ML estimates for known or invented materials (not simulated directly)

Ca$_9$Sr$_3$Te$_4$Se$_8$ (P$\bar{1}$, triclinic) by ML-HSE06, on the structure from r2SCAN+rVV10 → HSE06 electronic dielectric constant 5.18
SbO$_5$P (P4/n, tetragonal) by ML-HSE06 → electronic dielectric constant 3.10
RhSi2O(PO4)3 (P321) by ML-HSE06 → electronic dielectric constant 2.63
RuMoTi$_2$Ho$_2$O$_{11}$ (P$\bar{1}$, triclinic) by ML-HSE06 → electronic dielectric constant 6.25
ZnCTeO$_6$ (P4$_2$nm, tetragonal) by ML-r2SCAN → r2SCAN-calculated ε$_{inf}$ 4.05
Ti$_3$PN$_2$F$_3$ (Pmn2$_1$, orthorhombic) by ML-r2SCAN → r2SCAN-calculated ε$_{inf}$ 10.8
potassium copper sulfide (KCuS) (F$\bar{4}$3m, cubic) by ML-r2SCAN → r2SCAN-calculated ε$_{inf}$ 4.08
Sn$_3$B$_4$O$_{12}$ (Ccce, orthorhombic) by ML-r2SCAN → electronic dielectric constant 3.46